Surrogate-model predictions

Formula; Symmetry; System; Functional; Result
Si-I; -; vacancy neighboring carbon in an interstitial position (Vac_{Si}–C_{i}); ML-hybrid DFT (HSE06); pair binding energy (> 0 is attractive) for neutral pair from neutral constituents 3.23 eV
monoclinic ZrO2; P21/c; Ta on Zr's site next to Ti on Zr's site; estimated hybrid DFT (HSE06); pair binding energy (> 0 is attractive) for Ta_{Zr} (q = +1) + Ti_{Zr} (q = -1) → (Ta_{Zr}–Ti_{Zr}) (q = 0) 0.28 eV
monoclinic Ga2O3; -; hafnium incorporated on the gallium sublattice neighboring selenium incorporated on the oxygen sublattice (Hf_{Ga}–Se_{O}); ML-predicted hybrid DFT (HSE06); pair binding energy (> 0 is attractive) for Hf_{Ga} (q = +1) + Se_{O} (q = +2) → (Hf_{Ga}–Se_{O}) (q = +3) -0.99 eV
HfZrO4; Pc; bromine incorporated on the oxygen sublattice neighboring tungsten incorporated on the zirconium sublattice (Br_{O}–W_{Zr}), chemically ordered alloy; ML-predicted hybrid DFT (HSE06); pair binding energy (> 0 is attractive) for Br_{O} (q = -1) + W_{Zr} (q = -4) → (Br_{O}–W_{Zr}) (q = -5) 1.2 eV
4H-SiC; -; silver incorporated on the silicon sublattice neighboring chlorine in an interstitial position (Ag_{Si}–Cl_{i}); estimated hybrid DFT (HSE06); pair binding energy (> 0 is attractive) for neutral pair from neutral constituents 3.58 eV
h-BN; P63/mmc; Al on B's site next to La on B's site; ML-hybrid DFT (HSE06); pair binding energy (> 0 is attractive) for neutral pair from neutral constituents 0.44 eV
monoclinic HfO2; P21/c; niobium incorporated on the hafnium sublattice neighboring lithium in an interstitial position (Nb_{Hf}–Li_{i}); ML-predicted hybrid DFT (HSE06); pair binding energy (> 0 is attractive) for Nb_{Hf} (q = -1) + Li_{i} (q = -1) → (Nb_{Hf}–Li_{i}) (q = -2) 0.12 eV
ZB GaAs; -; iron incorporated on the gallium sublattice neighboring phosphorus incorporated on the arsenic sublattice (Fe_{Ga}–P_{As}); ML-predicted hybrid DFT (HSE06); pair binding energy (> 0 is attractive) for Fe_{Ga} (q = -1) + P_{As} (q = 0) → (Fe_{Ga}–P_{As}) (q = -1) 0.15 eV
zincblende CdTe; F-43m; bromine incorporated on the tellurium sublattice neighboring phosphorus incorporated on the tellurium sublattice (Br_{Te}–P_{Te}); ML-hybrid DFT (HSE06); pair binding energy (> 0 is attractive) for neutral pair from neutral constituents 1.89 eV
sapphire (Al2O3); -; aluminum vacancy defect neighboring interstitial oxygen (Vac_{Al}–O_{i}); ML-hybrid DFT (HSE06); pair binding energy (> 0 is attractive) for Vac_{Al} (q = +2) + O_{i} (q = +1) → (Vac_{Al}–O_{i}) (q = +3) 1.71 eV
hafnon (HfSiO4); -; oxygen vacancy defect neighboring a silicon vacancy defect (Vac_{O}–Vac_{Si}); ML-estimated hybrid DFT (HSE06); pair binding energy (> 0 is attractive) for neutral pair from neutral constituents 5.8 eV
wurtzite GaN; P63mc; Fe on Ga's site next to Si on N's site; ML-hybrid DFT (HSE06); pair binding energy (> 0 is attractive) for Fe_{Ga} (q = 0) + Si_{N} (q = -1) → (Fe_{Ga}–Si_{N}) (q = -1) 0.37 eV
diamond-cubic Ge; -; substitutional silicon atom neighboring a substitutional strontium atom (Si_{Ge}–Sr_{Ge}); ML-predicted hybrid DFT (HSE06); pair binding energy (> 0 is attractive) for Si_{Ge} (q = 0) + Sr_{Ge} (q = -1) → (Si_{Ge}–Sr_{Ge}) (q = -1) 0.17 eV
zinc-blende AlAs; F-43m; In on Al's site next to Re on Al's site; ML-predicted hybrid DFT (HSE06); pair binding energy (> 0 is attractive) for In_{Al} (q = 0) + Re_{Al} (q = 0) → (In_{Al}–Re_{Al}) (q = 0) 0.1 eV
cubic Y2O3; Ia-3; F on O's site next to Ga on Y's site; ML-hybrid DFT (HSE06); pair binding energy (> 0 is attractive) for F_{O} (q = 0) + Ga_{Y} (q = -2) → (F_{O}–Ga_{Y}) (q = -2) 0.65 eV
wurtzite ZnO; -; hydrogen in an interstitial position neighboring lithium in an interstitial position (H_{i}–Li_{i}); ML-hybrid DFT (HSE06); pair binding energy (> 0 is attractive) for H_{i} (q = +1) + Li_{i} (q = +1) + 2 e⁻ → (H_{i}–Li_{i}) (q = 0) -0.32 eV